SrSnO3 (strontium tin oxide) (#62), point defect H(i) by ML-HSE06 (remark: further charges may be stable) → transition level above valence band (+1/0) 3.56 eV
SrO (strontium monoxide) (#225), point defect Cl(O) by ML-HSE06 (remark: further charges may be stable) → transition level above valence band (+1/0) 4.85 eV
ScVO4 (scandium orthovanadate) (#63), point defect H(i) by ML-DD-RSH-CAM (remark: further charges may be stable) → transition level above valence band (+1/0) 3.21 eV
MgS (R3m), interstitial S by ML-DD-RSH-CAM (remark: further charges may be stable) → transition level above valence band (+1/0) 1.36 eV
Ga7BN8 (#8), point defect N(B) by ML-HSE06 (remark: further charges may be stable) → transition level above valence band (+1/0) 1.27 eV
LuNbO4 (lutetium orthoniobate) (#88), point defect H(i) by ML-DD-RSH-CAM (remark: further charges may be stable) → transition level above valence band (+1/0) 4.64 eV
ZnSnO3 (zinc tin trioxide) (#161), point defect Cl(O) by ML-HSE06 (remark: further charges may be stable) → transition level above valence band (+1/0) 3.16 eV
Ba3SbN (P63/mmc), O on Sb's site by ML-HSE06 (remark: further charges may be stable) → transition level above valence band (+1/0) 0.80 eV
RuO4 (ruthenium tetraoxide) (#14), point defect F(O) by ML-HSE06 (remark: further charges may be stable) → transition level above valence band (+1/0) 1.68 eV
Ba3Gd2O5(O2) (#12), point defect V(O) by ML-HSE06 (remark: further charges may be stable) → transition level above valence band (+1/0) 1.69 eV
Al2SiO5 (Pbam), Si vacancy by ML-r2SCAN with HSE06 band edges (remark: further charges may be stable) → transition level above valence band (+1/0) 1.76 eV
ordered BeS0.125Se0.875 (#216), point defect Cu(Be) by ML-r2SCAN with HSE06 band edges (remark: further charges may be stable) → transition level above valence band (+1/0) 0.21 eV